Output of a DFT surrogate for possibly hypothetical materials.

We ran ML-r2SCAN meta-GGA on Ca3Mg2Ti5S3O24 in R3 (at 300 K) and found that its isotopically pure lattice thermal conductivity is 2.3 W/mK. We ran ML-r2SCAN meta-GGA on CoSc2Se4 in Fd-3m (temp. 300 K) and found that its isotopically pure lattice thermal conductivity is 7 W/mK. We ran ML-r2SCAN meta-GGA on KBaF3 in Pnma (temperature: 300) and found that its direction-averaged phonon thermal conductivity of the isotopically pure crystal at 300 K from the Boltzmann transport equation with r2SCAN is 1.1 W/mK. We ran ML-r2SCAN+rVV10 on Li2Ag4Te2Se in P-3m1 and found that its direction-averaged phonon thermal conductivity of the isotopically pure crystal at 300 K from the Boltzmann transport equation with r2SCAN is 0.5 W/mK.